C2H2Br8O3Pb (C2/c) | ML-r2SCAN+rVV10 (remark: without LO-TO splitting) | highest Γ-point phonon frequency: 3429 1/cm
BaSrMg4P4(1 -1 0) slab (P-1, No. 2) | ML-r2SCAN+rVV10 | ionization potential (IP): 3.75 eV